Estimates, from a fitted model

# ML-estimated static dielectric constant; ML-estimated modulus of rigidity [GPa]
TmMgAlO4 is 12.3, 100
KNd5Nb2Mo4O21 is 20.6, 61
La3BTeO9 is 15.3, 45
CNO3 is 3.80, 7.4
Ni0.994Ta0.006S is 16.4, 52
LiGa3Cl10 is 4.79, 6.5
Rb2.94Tl0.06CoO2 is 9.5, 10
ordered Hf0.75Ti0.25O2 is 26.1, 90
SiV4S7.19Te0.81 is 13.1, 39
KSiBO4 is 5.7, 51
NaNiBr3 is 6.4, 9
R3c RbSn2BiSe6 is 24.3, 11
Ca4GdBi3O10 is 18.9, 37
Na2Ge3SnO9 is 8.8, 41
Zn0.96Mn0.04O is 8.8, 44
SnTi3O8 is 47.2, 100
CsAlSi3O8 is 5.8, 36
MnCoW3O8 is 14.3, 68
Na0.86MoAg1.14O4 is 8.5, 17
Fe2.57Al0.22O3.84S0.16 is 15.9, 51
Zn0.816Co0.204O2 is 7.9, 32
trigonal Sr3CaNb2O9 (P-3m1) is 37.5, 71
Ba0.3O3Sr0.7Ti is 589, 90
K6Pt3Br2PbI18 is 9.5, 5.9